AlGaP (Al fraction 0.375)/GaAsSb (Sb fraction 0.3125) heterostructure, strained to InP (001)
functional: ML-HSE06 with spin–orbit coupling
remark: this method failed a lab check
hole barrier from Al₀.₃₇₅Ga₀.₆₂₅P into GaAs₀.₆₈₇₅Sb₀.₃₁₂₅: -0.60 eV

GaSb/In₀.₆₂₅Al₀.₃₇₅As₀.₇₅Sb₀.₂₅ heterostructure, strained to AlAs₀.₅Sb₀.₅ (001)
functional: ML-HSE06 with spin–orbit coupling
remark: this method failed a lab check
hole barrier from GaSb into In₀.₆₂₅Al₀.₃₇₅As₀.₇₅Sb₀.₂₅: 0.65 eV

Na2MgCl4 [Pbam], at 300 K
functional: ML-r²SCAN
isotopically pure lattice thermal conductivity: 1.36 W m⁻¹ K⁻¹

Au(111) on ThO2(110) (fluorite structure)
functional: ML-r2SCAN+rVV10 with HSE06 band edges
Schottky barrier Φ_n: 4.31 eV

Ba₆SiO₈ [Fm-3m], temperature: 300
functional: ML-r²SCAN
average LTC at 300 K excluding isotope scattering, from r2SCAN Boltzmann transport calculations: 1.49 W m⁻¹ K⁻¹

ruthenium palladium silicide Ru₃Pd₂Si [Immm]
functional: ML-r²SCAN
shear modulus of elasticity: 97 GPa

amorphous Sn₀.₀₉Ge₀.₃₄Te₀.₃₅Se₀.₂₂
functional: ML-r2SCAN+rVV10
remark: a learned potential made the glass
density: 5.31 g/cm3

Zr2O(AsO4)2 [Cmce], at 300 K
functional: ML-r²SCAN
isotopically pure lattice thermal conductivity: 3.4 W m⁻¹ K⁻¹

In (101)–scheelite-type CaMoO₄ (001) interface
functional: ML-r2SCAN+rVV10 with HSE06 band edges
Schottky barrier Φ_n: 0.46 eV

H4Pt4IBr3O16 [C2/c]
functional: ML-r2SCAN+rVV10 and HSE06
clamped-ion dielectric permittivity ε(∞): 4.40

Co3Rh2 [C2/m], (31-1) surface
functional: ML-r2SCAN+rVV10
E_surf: 2.48 J/m²

a-ZrO₂ with a SiMo metal gate
functional: ML-r²SCAN
remark: a learned potential made the glass
ideal work of separation with unrelaxed surfaces: 1.64 J/m²

C₁₄H₁₄O₄ [P-1]
functional: ML-r2SCAN+rVV10
valence-band hole effective mass: 6.2 mₑ

Ag(111) on LiYF4(101) (scheelite structure)
functional: ML-r2SCAN+rVV10 with HSE06 band edges
Schottky barrier Φ_n: 4.19 eV

Ca30Sb2As4S21 [P-1]
functional: ML-r²SCAN
m_e*: 0.58 mₑ

SLAO [P2₁2₁2₁], (001)-oriented surface, from the bulk band edges
functional: ML-r²SCAN
E_vac − E_VBM: 4.79 eV

barium magnesium antimonide Ba₃Mg₂Sb₃ [Cmcm], (010)-oriented surface
functional: ML-RPBE
H adsorption energy (RPBE): -0.10 eV

VNaO₂NH [R-3]
functional: ML-r²SCAN
ΔE_f: -1.70 eV per atom

ZnSrAsF [P4/nmm], Sc substituting for As
functional: ML-DD-RSH-CAM
remark: further charges may be stable
ε(−1/0) − E_v: 1.32 eV

calcium tungsten oxide [P4/nbm], H interstitial defect, in the growth limit that most favours this defect
functional: ML-r2SCAN with HSE06 band edges
remark: further charges may be stable
formation energy with the Fermi level at midgap: 0.53 eV

Pnma Mg2SiO4(010) on I-42d CuInSe2(101)
functional: ML-r2SCAN+rVV10 with HSE06 band edges
hole barrier from Mg₂SiO₄ into CuInSe₂: -3.08 eV

amorphous As–Te (25 at.% As and 75 at.% Te)
functional: an ML model of a learned potential
density: 5.62 g/cm3

InFeLaF₆ [P1]
functional: ML-r2SCAN+U and HSE06
low-frequency dielectric constant: 17.2

Li₂SiSnOF₉ [P2₁]
functional: ML-r2SCAN and HSE06
clamped-ion dielectric permittivity ε(∞): 2.02

MgCl₂·H₂O [Pnma], O interstitial
functional: ML-r2SCAN with HSE06 band edges
remark: further charges may be stable
ε(−1/0) − E_v: 3.45 eV

a-SiO₂/TeO_x/a-HfO₂
functional: ML-r²SCAN
remark: a learned potential made the glass; this method failed a lab check; the HfO2 is largely crystalline
V_th shift: -0.913 V

Sc4Ta2Ga3C3 [C2/c]
functional: ML-r²SCAN
K_0: 127 GPa

TiAl₃ (001) grown on Si (111)
functional: ML-r2SCAN+rVV10
remark: this method failed a lab check
interfacial work of separation: 3.01 J/m²

titanium gallium bismuth carbide Ti₂₈Ga₁₅Bi₇C₁₅ [P-6m2], (11-21)-oriented surface
functional: ML-r²SCAN
O adsorption energy (r2SCAN): -2.06 eV

niobium molybdenum oxide Nb₂MoO₇ [P3m1], (0001)-oriented surface
functional: ML-r²SCAN
E_surf: 0.37 J/m²

titanium gallium germanide Ti₂GaGe [Cmcm], (011)-oriented surface
functional: ML-r²SCAN
work function φ: 4.31 eV

a-HfSiO₄ with a crystalline Zr₃Pd metal gate, with 7 O/nm² at the interface
functional: ML-r²SCAN
remark: a learned potential made the glass
ideal work of separation with unrelaxed surfaces: 2.39 J/m²